None of the values below was calculated or measured; each is a machine-learned estimate of what the named method would yield. Some random noise has been added.

Within the estimated HSE06 approximation, the defect binding energy (pair and separate parts all uncharged, positive means bound) for an interstitial Pd atom and one Au atom in an interstitial position in adjacent positions in the SiGe, ordered as zinc blende (the real alloy is random) lattice takes the value 0.94 eV.
For In0.5Ga0.5As, with In and Ga in alternate (001) planes (the real alloy is mostly random) with Li at an interstitial site sitting right next to interstitial Cl, the complex binding energy (sum of the two neutral formation energies minus that of the neutral pair) expected from estimated HSE06 is -0.04 eV.
Estimated binding energy (drop in energy from two distant neutral defects to one neutral pair) for one Re atom in place of a host Ge atom adjacent to Sn substituting for Ge in SiGe, ordered as zinc blende (the real alloy is random) (estimated HSE06): 0.2 eV.
Density functional theory with estimated HSE06 puts the neutral-pair binding energy (positive when the pair is more stable than its separate neutral parts) for a pair of adjacent defects in germanium comprising substitutional Fe and the Co interstitial at 1.2 eV.
For the neutral complex binding energy of Li at a site normally held by Ge with interstitial Hf as its nearest neighbour in SiGe, estimated HSE06 yields 2.9 eV.
The estimated r2SCAN number for the relaxed work of separation (cost per unit area of detaching the film, with the impurity on the more favourable face) of CuZn(110) deposited over Cl at 11.7 atoms per nm² on Fe2P-type Pd2Si(10-11) (remark: not checked against measurements) is 0.18 J/m².
System: a single Ni interstitial and Se on the C sublattice on neighbouring sites in 3C-SiC; functional: estimated HSE06; neutral-pair binding energy (positive when the pair is more stable than its separate neutral parts): 0.29 eV.
The predicted best-site segregation energy for Co at an interstitial site at the plane of contact between CoSi2 (fluorite type) and Si(111) (remark: an idealized interface), using estimated r2SCAN, is about -2.2 eV.
If estimated r2SCAN is used for the S interstitial where VSi2 meets Ge(001) (remark: an idealized interface), the resulting segregation energy per dopant atom is -2.7 eV.
Modelling an extra vanadium atom between lattice sites next to a single Co interstitial in rutile GeO2 with estimated HSE06, one finds that the pair binding energy (energy of the isolated neutral defects minus that of the neutral pair) is 0.8 eV.
